# Neural-network predictions for known or invented materials (not first-principles results)

With ML-r2SCAN+rVV10 with HSE06 band edges, we obtain for an Y (0001) coating on ZnAl₂O₄ (001) a Schottky barrier height for electrons of 1.33 eV.
With ML-r2SCAN+rVV10 with HSE06 band edges, we obtain for Ru(0001) on BaO-ended BaZrO3(001) (cubic perovskite structure) a Schottky barrier height for electrons of 2.07 eV.
With ML-r2SCAN+rVV10 with HSE06 band edges, we obtain for TiN(001) on BeAl2O4(100) (olivine structure) a Schottky barrier height for electrons of 4.29 eV.
With ML-r2SCAN+rVV10 with HSE06 band edges, we obtain for a Ni (001) coating on CaWO₄ (112) a Schottky barrier height for electrons of 1.36 eV.
Calculations on a TiN (001) coating on SnO₂ (100) with ML-r2SCAN+rVV10 with HSE06 band edges yield a Schottky barrier height for electrons of -0.66 eV.
Calculations on Hf(0001) on SnO(001) (litharge structure) with ML-r2SCAN+rVV10 with HSE06 band edges yield a Schottky barrier height for electrons of -0.19 eV.
Calculations on Ag(111) on BeO(11−20) (wurtzite structure) with ML-r2SCAN+rVV10 with HSE06 band edges yield a Schottky barrier height for electrons of 4.98 eV.
With ML-r2SCAN+rVV10 with HSE06 band edges, we obtain for a Pt (111) coating on Y₂Si₂O₇ (111) a Schottky barrier height for electrons of 3.35 eV.